# Output of a DFT surrogate for real and hypothetical materials (not simulated directly)

compound; method; remark; unrelaxed Wad [J m-2]
Sc3Pt on amorphous Al2O3; ML-r2SCAN; a learned potential made the glass; 3.73
Ga₃Be/a-HfO₂; ML-r2SCAN; a learned potential made the glass; 1.59
Os₃Tc/a-Al₂O₃; ML-r2SCAN; a learned potential made the glass; 1.84
crystalline CoHfN2 on amorphous Al2O3 with 2 O/nm² between them; ML-r2SCAN; a learned potential made the glass; 3.03
Ir₃Ga/a-SiO₂; ML-r2SCAN; a learned potential made the glass; 0.43
AlCo/a-ZrO₂, with 7 interfacial O atoms per nm²; ML-r2SCAN; a learned potential made the glass; 3.41
Tl/a-HfO₂; ML-r2SCAN; a learned potential made the glass; 0.29
Zn₃Sn/a-HfO₂, with 2 interfacial O atoms per nm²; ML-r2SCAN; a learned potential made the glass; 1.78